Surrogate-model predictions

estimated r2SCAN+rVV10 gives Pm-3m TaIr3(110) on Pm-3m Fe4N(110) a work per unit area to separate the interface into two free surfaces of 6.3 J m⁻².
estimated r2SCAN+rVV10 predicts that Fd-3m TiW(111) [bcc (111)] on I4/mmm CaO2(001) (remark: this method failed a lab check: work of separation) has a work per unit area to separate the interface into two free surfaces of 9.3 J m⁻².
estimated r2SCAN+rVV10 gives P63/mcm Sc5Ge3(0001) on P63/mmc Ti2AlN(0001) a work per unit area to separate the interface into two free surfaces of 3.6 J m⁻².
estimated r2SCAN+rVV10 predicts that hexagonal NbN(10-10) on CaWO4(101) (remark: this method failed a lab check: work of separation) has a work per unit area to separate the interface into two free surfaces of 0.7 J m⁻².
estimated r2SCAN+rVV10 gives MgCu2(111) on CsCuO(110) (remark: this method failed a lab check: work of separation) a work per unit area to separate the interface into two free surfaces of 0.5 J m⁻².
estimated r2SCAN+rVV10 predicts that I4/mmm NbGa3(101) on P63/mmc CuS(0001) has a work per unit area to separate the interface into two free surfaces of 1.8 J m⁻².
estimated r2SCAN+rVV10 predicts that P63/mcm Ti5Si3(10-10) on P4/nmm InBi(102) has a work per unit area to separate the interface into two free surfaces of 2.2 J m⁻².
estimated r2SCAN+rVV10 gives YPt3(110) on ZnV2O6(001) (remark: this method failed a lab check: work of separation) a work per unit area to separate the interface into two free surfaces of 1.5 J m⁻².